formula & space group & system & method & result \\
\hline
WSe2 & R3m & (11-20) surface & ML-DFT-r2SCAN & adsorption energy of H by r2SCAN -0.48 eV \\
Pt$_2$MnZr & I$\bar{4}$m2 & (1 0 0)-oriented surface & ML-RPBE & adsorption energy of Cl by RPBE -1.75 eV \\
PdMgCa & Pnma & (1 0 1)-oriented surface & ML-RPBE & adsorption energy of C by RPBE 3.24 eV \\
Pt$_4$Ni$_4$Mn & I4/mmm & (3 0 1)-oriented surface & ML-RPBE & adsorption energy of H by RPBE -0.42 eV \\
PtAg & C2/m & (101) surface & ML-DFT-r2SCAN & adsorption energy of F by r2SCAN 0.20 eV \\
Rh3ZnAl2 & P-3m1 & (01-12) surface & an ML model of the study of adsorption in HSE06 (starting from r²SCAN's structures) & adsorption energy of H by HSE06 -0.56 eV \\
CaPt10Cu18Zn3 & Pmm2 & (111) surface & ML-RPBE & adsorption energy of H by RPBE -0.51 eV \\
Al2CS & I-42d & (001) surface & an ML model of the study of adsorption in HSE06 (starting from r²SCAN's structures) & adsorption energy of H by HSE06 -0.86 eV \\
CuO & P6$_3$mc & (10$\bar{1}$0)-oriented surface & ML-RPBE & adsorption energy of O by RPBE 2.57 eV \\
CuScSnS4 & Imma & (011) surface & an ML model of the study of adsorption in HSE06+D4 (starting from r²SCAN's structures) & adsorption energy of H by HSE06+D4 -0.98 eV \\
AlFeCo$_2$ & P4/mmm & (1 0 0)-oriented surface & ML-RPBE & adsorption energy of N by RPBE -0.78 eV \\
Ir$_5$Hf$_2$GeB$_2$ & P4/mbm & (2 1 0)-oriented surface & ML-RPBE & adsorption energy of CO by RPBE -1.42 eV \\